Estimated by a model fitted to DFT

Calculations on Imm2 Cu2SnTe3(010) on P6/mmm ZrB2(10-11) with estimated r2SCAN+rVV10 yield a work of separation of 1.8 J/m².

With estimated r2SCAN+rVV10, we obtain for Ta3N5(110) deposited on BiO2(100) a work of separation of 1.1 J/m².

Calculations on K2PdCl4(001) deposited on In2O3(100) with estimated r2SCAN+rVV10 yield a work of separation of 0.9 J/m².

Calculations on an Y(0001) coating on Ti5Si3(10−10) (Mn5Si3 type) with estimated r2SCAN+rVV10 (remark: this method has passed no lab check, and failed one on pairs that react) yield a work of separation of 3.1 J/m².

With estimated r2SCAN+rVV10, we obtain for R3m MoS2(0001) on R-3m Ca2PI(10-14) a work of separation of 0.4 J/m².

Calculations on Fm-3m Cs2GeF6(111) on Fm-3m ZrO2(111) with estimated r2SCAN+rVV10 yield a work of separation of 0.3 J/m².

Calculations on a La(111) coating on BaSO4(100) (baryte type) with estimated r2SCAN+rVV10 (remark: this method failed a lab check: a work of adhesion's change between two substrates) yield a work of separation of 1 J/m².

Calculations on Fe2B(211) deposited on cubic ZnS(110) with estimated r2SCAN+rVV10 (remark: this method failed a lab check: work of separation) yield a work of separation of 1.3 J/m².

With estimated r2SCAN+rVV10, we obtain for R-3m GaGeTe(0001) on P4/nmm LaOF(101) a work of separation of 0.4 J/m².

With estimated r2SCAN+rVV10, we obtain for Pm-3n Nb3Pt(111) on Fm-3m Cu(110) a work of separation of 4.2 J/m².

Calculations on SrMg(110) deposited on SrS(100) with estimated r2SCAN+rVV10 (remark: this method failed a lab check: work of separation) yield a work of separation of 0.5 J/m².

Calculations on Nb6C5(11-1) deposited on BaGeO3(001) with estimated r2SCAN+rVV10 (remark: this method failed a lab check: work of separation) yield a work of separation of 1.3 J/m².

Calculations on RuSb2(110) deposited on NbRuSb(100) with estimated r2SCAN+rVV10 yield a work of separation of 1.8 J/m².

Calculations on HoTl(100) deposited on Ta3N5(110) with estimated r2SCAN+rVV10 (remark: this method failed a lab check: work of separation) yield a work of separation of 3 J/m².

Calculations on Au(001) on TiC(110) (rock salt structure) with estimated r2SCAN+rVV10 (remark: this method has passed no lab check, and failed one on pairs that react) yield a work of separation of 2.9 J/m².

Calculations on C2/m Hf2Te(001) on P-3m1 ThCu2P2(10-11) with estimated r2SCAN+rVV10 (remark: this method failed a lab check: work of separation) yield a work of separation of 1.2 J/m².

Calculations on HgPo(100) deposited on Sm(0001) with estimated r2SCAN+rVV10 yield a work of separation of 2.3 J/m².

With estimated r2SCAN+rVV10, we obtain for P63/mcm Hf5Si3(0001) on R-3m SrUO4(01-12) (remark: this method failed a lab check: work of separation) a work of separation of 2.9 J/m².

With estimated r2SCAN+rVV10, we obtain for Im-3m Ir3Ge7(100) on Fm-3m HfN(100) a work of separation of 2.2 J/m².

Calculations on I4/mmm TiGa3(001) on Pm-3m SrTiO3(110) with estimated r2SCAN+rVV10 (remark: this method failed a lab check: work of separation) yield a work of separation of 1.6 J/m².

With estimated r2SCAN+rVV10, we obtain for Ba2ZnO3(001) deposited on ZrOS(100) a work of separation of 2 J/m².

Calculations on Pt3Ge(101) deposited on SrHg(100) with estimated r2SCAN+rVV10 yield a work of separation of 2.7 J/m².

Calculations on HfTe5(010) deposited on Pt(110) with estimated r2SCAN+rVV10 yield a work of separation of 1.8 J/m².

With estimated r2SCAN+rVV10, we obtain for AgCl(100) deposited on Bi2SiO5(100) a work of separation of 0.7 J/m².